Learned estimates of DFT results for materials that may not exist (not first-principles results).

SiAlYON glass (24.4 at.% Si, 13.6 at.% Al, 2 at.% Y, 36 at.% O and 24 at.% N)
functional: ML-r2SCAN
remark: a learned potential made the glass
predicted electronic band gap taking tail states into account: 3.47 eV

amorphous Si51La31Er18 oxide
functional: ML-HSE06
remark: a learned potential made the glass
predicted electronic band gap taking tail states into account: 5.73 eV

S-Ge-Si glass (9 at.% Ge and 9 at.% Si, balance S)
functional: ML-HSE06
remark: a learned potential made the glass
predicted electronic gap not counting tail states: 3.29 eV

amorphous Si28S4Te34Se34
functional: ML-HSE06
remark: a learned potential made the glass
predicted electronic gap not counting tail states: 2.19 eV

amorphous Si58Ti42 oxynitride with 32% N
functional: ML-r2SCAN
remark: a learned potential made the glass
predicted electronic band gap taking tail states into account: 1.97 eV

amorphous As40Sb11Te49
functional: ML-HSE06
remark: a learned potential made the glass
predicted electronic gap not counting tail states: 1.30 eV

aluminum lanthanum silicon oxide glass (Al0.4La0.39Si0.21O1.605)
functional: ML-r2SCAN
remark: a learned potential made the glass
predicted electronic band gap taking tail states into account: 4.31 eV

non-crystalline silicon lanthanum titanium oxide (La/(Si+La+Ti) = 0.39, Ti/(Si+La+Ti) = 0.03)
functional: ML-HSE06
remark: a learned potential made the glass
predicted electronic band gap taking tail states into account: 5.45 eV

amorphous 89.9SiO2-5.8La2O3-4.2MgO (mol%)
functional: ML-HSE06
remark: a learned potential made the glass
predicted electronic band gap taking tail states into account: 5.83 eV

silicon strontium magnesium oxide glass (Si0.54Sr0.43Mg0.03O1.54)
functional: ML-r2SCAN
remark: a learned potential made the glass
predicted electronic band gap taking tail states into account: 4.28 eV

glassy Mo-Sb-Si (16 at.% Sb and 9 at.% Si, balance Mo)
functional: ML-HSE06
remark: a learned potential made the glass
predicted electronic gap not counting tail states: 2.78 eV

amorphous Si20S13Se67
functional: ML-r2SCAN+D3
remark: a learned potential made the glass
predicted electronic gap not counting tail states: 2.05 eV

S-As-Si glass (17 at.% As and 9 at.% Si, balance S)
functional: ML-HSE06
remark: a learned potential made the glass
predicted electronic gap not counting tail states: 3.06 eV

amorphous Si63Al26La11 oxynitride with 34% N
functional: ML-HSE06
remark: a learned potential made the glass
predicted electronic band gap taking tail states into account: 4.41 eV

Se-Si glass (26 at.% Si, balance Se)
functional: ML-HSE06
remark: a learned potential made the glass
predicted electronic gap not counting tail states: 2.79 eV

silicon scandium lanthanum oxide glass (Si0.54Sc0.23La0.23O1.77)
functional: ML-HSE06
remark: a learned potential made the glass
predicted electronic band gap taking tail states into account: 5.74 eV

aluminum silicon titanium oxide glass (Al0.56Si0.39Ti0.05O1.72)
functional: ML-r2SCAN
remark: a learned potential made the glass
predicted electronic band gap taking tail states into account: 3.30 eV

magnesium silicon strontium oxide glass (Mg0.56Si0.33Sr0.11O1.33)
functional: ML-r2SCAN
remark: a learned potential made the glass
predicted electronic band gap taking tail states into account: 4.10 eV

SiAlON glass (32.7 at.% Si, 3.2 at.% Al, 51.9 at.% O and 12.2 at.% N)
functional: ML-HSE06
remark: a learned potential made the glass
predicted electronic band gap taking tail states into account: 5.08 eV

tantalum lanthanum titanium oxide glass (Ta0.46La0.44Ti0.1O2.01)
functional: ML-r2SCAN
remark: a learned potential made the glass
predicted electronic band gap taking tail states into account: 3.75 eV

aluminum magnesium lanthanum silicon oxide glass (Al0.47Mg0.4La0.07Si0.06O1.33)
functional: ML-r2SCAN
remark: a learned potential made the glass
predicted electronic band gap taking tail states into account: 3.88 eV

TiSiYON glass (18.2 at.% Ti, 11.9 at.% Si, 4.9 at.% Y, 59.8 at.% O and 5.2 at.% N)
functional: ML-r2SCAN
remark: a learned potential made the glass
predicted electronic band gap taking tail states into account: 2.62 eV

SiAlSrON glass (22.6 at.% Si, 12.6 at.% Al, 1.9 at.% Sr, 56.6 at.% O and 6.3 at.% N)
functional: ML-r2SCAN
remark: a learned potential made the glass
predicted electronic band gap taking tail states into account: 3.94 eV

SiScSrTiON glass (22.7 at.% Si, 10.6 at.% Sc, 6.1 at.% Sr, 1.2 at.% Ti, 38.6 at.% O and 20.8 at.% N)
functional: ML-r2SCAN
remark: a learned potential made the glass
predicted electronic band gap taking tail states into account: 2.87 eV

Se-S-As glass (33 at.% S and 26 at.% As, balance Se)
functional: ML-r2SCAN+D3
remark: a learned potential made the glass
predicted electronic gap not counting tail states: 1.85 eV

amorphous Ge51Te49
functional: ML-r2SCAN+D3
remark: a learned potential made the glass
predicted electronic gap not counting tail states: 1.01 eV

aluminum silicon tantalum oxide glass (Al0.49Si0.36Ta0.15O1.83)
functional: ML-r2SCAN
remark: a learned potential made the glass
predicted electronic band gap taking tail states into account: 3.92 eV

tantalum silicon oxide glass (Ta0.52Si0.48O2.26)
functional: ML-r2SCAN
remark: a learned potential made the glass
predicted electronic band gap taking tail states into account: 3.96 eV

As-Se-S-Si glass (30 at.% Se, 23 at.% S and 14 at.% Si, balance As)
functional: ML-r2SCAN+D3
remark: a learned potential made the glass
predicted electronic gap not counting tail states: 2.00 eV

silicon aluminum tantalum oxide glass (Si0.55Al0.36Ta0.09O1.865)
functional: ML-r2SCAN
remark: a learned potential made the glass
predicted electronic band gap taking tail states into account: 4.10 eV

Te-Sb-Ga-As glass (21 at.% Sb, 18 at.% Ga and 14 at.% As, balance Te)
functional: ML-HSE06
remark: a learned potential made the glass
predicted electronic gap not counting tail states: 1.41 eV

amorphous Y37Ta32Si31 oxide
functional: ML-HSE06
remark: a learned potential made the glass
predicted electronic band gap taking tail states into account: 5.13 eV